According to ML-r2SCAN with HSE06 band edges, the ScIr/Ga2AsSb (110) interface (remark: this method failed a lab check) has an electron barrier of -0.04 eV.
According to ML-r2SCAN with HSE06 band edges, the TiH2/Ge (100) interface (remark: this method failed a lab check) has an electron barrier of 0.51 eV.
At the ML-r2SCAN with HSE06 band edges level, the Sc3Si5/c-BN (001) interface (remark: this method failed a lab check) shows an electron barrier of 3.20 eV.
At the ML-r2SCAN with HSE06 band edges level, the Rh3Se8/GaAs (100) interface (remark: this method failed a lab check) shows an electron barrier of 0.76 eV.
According to ML-r2SCAN with HSE06 band edges, the Au3In/SiGe (110) interface (remark: this method failed a lab check) has an electron barrier of 0.89 eV.
According to ML-r2SCAN with HSE06 band edges, the RuB2/O-terminated diamond (100) interface (remark: this method failed a lab check) has an electron barrier of 3.09 eV.
According to ML-r2SCAN with HSE06 band edges, the Zr3In/AlAs (001) interface (remark: this method failed a lab check) has an electron barrier of 0.61 eV.
According to ML-r2SCAN with HSE06 band edges, the CrP2/O-terminated diamond (110) interface (remark: this method failed a lab check) has an electron barrier of 3.10 eV.
At the ML-r2SCAN with HSE06 band edges level, the TiFe/AlAs (001) interface (remark: this method failed a lab check) shows an electron barrier of 0.78 eV.
According to ML-r2SCAN with HSE06 band edges, the Mo3Ge/AlN (0001) interface (remark: this method failed a lab check) has an electron barrier of 2.35 eV.
According to ML-r2SCAN with HSE06 band edges, the Cd/GaN (10-10) interface (remark: this method failed a lab check) has an electron barrier of 1.16 eV.
At the ML-r2SCAN with HSE06 band edges level, the ZrCr2/SiGe (100) interface (remark: this method failed a lab check) shows an electron barrier of 0.52 eV.